ML-DFT-r2SCAN predicts that a (1 1 0) slab of tetragonal SnZr₄Ge₃Te₄ [P4̄2m] has a work function of 4.44 eV.
ML-r2SCAN+rVV10 gives the (110) surface of Os2RbPt [Fm-3m] a work function of 2.81 eV.
ML-r2SCAN+rVV10 predicts that a (1 0 1) slab of orthorhombic Sn₂MoNb [Pmma] has a work function of 4.48 eV.
ML-DFT-r2SCAN predicts that the (10-11) surface of Sr2Os3Mn [R-3m] has a work function of 2.27 eV.
ML-DFT-r2SCAN predicts that a (0001) slab of trigonal Pt₄Sc₇RaC₆ [P3̄m1] has a work function of 2.42 eV.
ML-DFT-r2SCAN gives a (1 1 1) slab of tetragonal Ni₉Mn₂Zr [P4/mmm] a work function of 4.34 eV.
ML-DFT-r2SCAN gives a (0001) slab of rhombohedral Mo₆CsS₈ [R3̄] a work function of 3.35 eV.
ML-DFT-r2SCAN predicts that a (2 0 1̄) slab of monoclinic Pd₈Ti₂Sc [C2/m] has a work function of 4.39 eV.